# Output of a DFT surrogate for real and hypothetical materials

Calculations on Ba$_2$CaTeO$_6$ (Fm-3m, no. 225) with ML-r2SCAN + spin-orbit coupling yield a conduction-band spin splitting of 0.0 meV.
With ML-r2SCAN + spin-orbit coupling, we obtain for Ba3AsBr3 (Pm-3m) a conduction-band spin splitting of 0.0 meV.
Calculations on BiSc$_2$SbO$_8$ (Cmmm, no. 65) with ML-r2SCAN + spin-orbit coupling yield a conduction-band spin splitting of 0.0 meV.
Calculations on LiTl2InF6 (Fm-3m) with ML-r2SCAN + spin-orbit coupling yield a conduction-band spin splitting of 0.0 meV.
Calculations on CsK$_3$TaGa$_2$F$_{15}$ (Pbam, no. 55) with ML-r2SCAN + spin-orbit coupling yield a conduction-band spin splitting of 0.0 meV.
Calculations on Y$_2$Te$_3$W$_3$O$_{21}$ (P-31m, no. 162) with ML-r2SCAN + spin-orbit coupling yield a conduction-band spin splitting of 0.0 meV.
Calculations on C9H18O5 (P21) with ML-r2SCAN + spin-orbit coupling yield a conduction-band spin splitting of 0.0 meV.
With ML-r2SCAN + spin-orbit coupling, we obtain for Li$_4$SnGeO$_6$ (C2, no. 5) a conduction-band spin splitting of 0.0 meV.
Calculations on Ca7Gd2Ti7Mo3O33 (P21/c) with ML-r2SCAN + spin-orbit coupling yield a conduction-band spin splitting of 0.0 meV.
With ML-r2SCAN + spin-orbit coupling, we obtain for KNaZnTe$_2$ (I-4m2, no. 119) a conduction-band spin splitting of 0.0 meV.
Calculations on K$_7$AgMo$_4$O$_8$F$_{16}$ (C2/m, no. 12) with ML-r2SCAN + spin-orbit coupling yield a conduction-band spin splitting of 0.0 meV.
Calculations on Li$_6$Ti$_2$GaCu$_6$O$_{12}$ (R3, no. 146) with ML-r2SCAN + spin-orbit coupling yield a conduction-band spin splitting of 0.1 meV.
With ML-r2SCAN + spin-orbit coupling, we obtain for Ca$_2$AuS$_4$ (P2$_1$/c, no. 14) a conduction-band spin splitting of 0.0 meV.
With ML-r2SCAN + spin-orbit coupling, we obtain for CsNaCdS$_2$ (I-4m2, no. 119) a conduction-band spin splitting of 0.0 meV.
With ML-r2SCAN + spin-orbit coupling, we obtain for BaHCl (P4/nmm) a conduction-band spin splitting of 0.0 meV.
Calculations on MgTaF$_6$ (P-1, no. 2) with ML-r2SCAN + spin-orbit coupling yield a conduction-band spin splitting of 0.0 meV.
Calculations on PaSe2I (Pmmn) with ML-r2SCAN + spin-orbit coupling yield a conduction-band spin splitting of 0.0 meV.
With ML-r2SCAN + spin-orbit coupling, we obtain for K$_3$In(OH)$_6$ (R-3c, no. 167) a conduction-band spin splitting of 0.0 meV.
Calculations on Sr$_2$SiTe$_2$Ba$_2$ (P2$_1$/m, no. 11) with ML-r2SCAN + spin-orbit coupling yield a conduction-band spin splitting of 0.0 meV.
Calculations on Ba$_3$Ga$_2$As$_4$ (Pnma, no. 62) with ML-r2SCAN + spin-orbit coupling yield a conduction-band spin splitting of 0.0 meV.
With ML-r2SCAN + spin-orbit coupling, we obtain for Ca$_2$Bi$_2$O$_7$ (Imma, no. 74) a conduction-band spin splitting of 0.0 meV.
With ML-r2SCAN + spin-orbit coupling, we obtain for RbBiGeS$_4$ (P2$_1$/c, no. 14) a conduction-band spin splitting of 0.0 meV.
Calculations on NaAgHfCl$_6$ (P-31c, no. 163) with ML-r2SCAN + spin-orbit coupling yield a conduction-band spin splitting of 0.0 meV.
With ML-r2SCAN + spin-orbit coupling, we obtain for Ag$_{10}$SnSb$_6$S$_{19}$ (Pnma, no. 62) a conduction-band spin splitting of 0.0 meV.